Estimates, from a fitted model

For each compound: ML-estimated work function [eV]; ML-estimated enthalpy of formation ΔH_f [eV/atom]; ML-estimated compression modulus [gigapascals]; ML-estimated thermal conductivity κ [W/(cm K)]; ML-estimated average volume per atom [Å³]
La₀.₁₇Sr₀.₈₃B₆ 2.8, -0.45, 163, 0.166, 10.6
MnBaSeF 3.5, -2.40, 53, 0.0313, 22
C₂.₁Nb₀.₉H₂ (#15) 4.3, -0.14, 74, 0.140, 8.7
BiTeAsS₂ 5.2, -0.22, 38.9, 0.0066, 26
CuAgH₁₂C₃O₃N₇ 5.4, -0.32, 19.4, 0.0136, 9.4
Sr0.75La0.25B6 2.6, -0.45, 163, 0.183, 10.5